Machine-learning estimates, not calculations

Q: What does ML-predicted r2SCAN+rVV10 give for the Au(111)/LiB₃O₅(210) interface (remark: this method failed a lab check: work of separation)?
A: The work of separation is 0.5 J/m².

Task: estimate the ML-predicted r2SCAN+rVV10 result for a Ba(110)/NbN(001) (rock salt type) stack (remark: this method has passed no lab check, and failed one on pairs that react).
Answer: work of separation 1.1 J/m²

Task: estimate the ML-predicted r2SCAN+rVV10 result for P42/mnm CrO2(100) on Pm-3m CuAu3(100).
Answer: work of separation 1.6 J/m²

Task: estimate the ML-predicted r2SCAN+rVV10 result for the TaGe₂(0001)/TaSi₂(0001) interface.
Answer: work of separation 4.7 J/m²

Task: estimate the ML-predicted r2SCAN+rVV10 result for the Ag₂BaSnSe₄(001)/RbHgF₃(100) interface.
Answer: work of separation 1.1 J/m²

Task: estimate the ML-predicted r2SCAN+rVV10 result for the NbSi₂(10-10)/ZrRu(100) interface.
Answer: work of separation 4.9 J/m²

Task: estimate the ML-predicted r2SCAN+rVV10 result for the SrTl(110)/Cu₂GeSe₃(010) interface (remark: this method failed a lab check: work of separation).
Answer: work of separation 1.6 J/m²

Q: What does ML-predicted r2SCAN+rVV10 give for Pm-3n Nb3Au(111) on Fm-3m Rb2SnCl6(111) (remark: this method failed a lab check: work of separation)?
A: The work of separation is 1.8 J/m².

Q: What does ML-predicted r2SCAN+rVV10 give for a Co(0001)/ZrC(110) (rock salt type) stack (remark: this method has passed no lab check, and failed one on pairs that react)?
A: The work of separation is 4.3 J/m².

Q: What does ML-predicted r2SCAN+rVV10 give for the Ta₂GaC(0001)/V₃Si(110) interface?
A: The work of separation is 4.8 J/m².

Q: What does ML-predicted r2SCAN+rVV10 give for P6/mmm ZrB2(0001) on Cmcm YGe(001)?
A: The work of separation is 3 J/m².

Task: estimate the ML-predicted r2SCAN+rVV10 result for P-3m1 ZrS2(0001) on Fm-3m PbSe(100).
Answer: work of separation 0.4 J/m²

Task: estimate the ML-predicted r2SCAN+rVV10 result for the InN(10-10)/NiF₂(100) interface.
Answer: work of separation 1 J/m²

Q: What does ML-predicted r2SCAN+rVV10 give for the CaF₂(110)/Si₃Ge(110) [diamond structure (100)] interface?
A: The work of separation is 0.6 J/m².

Task: estimate the ML-predicted r2SCAN+rVV10 result for I-4 Ti3Ge(110) on P63/mmc Ti(0001).
Answer: work of separation 3.8 J/m²

Q: What does ML-predicted r2SCAN+rVV10 give for R-3c AlF3(01-12) on Pmc21 AlGaN2(010) [wurtzite (10-10)]?
A: The work of separation is 1 J/m².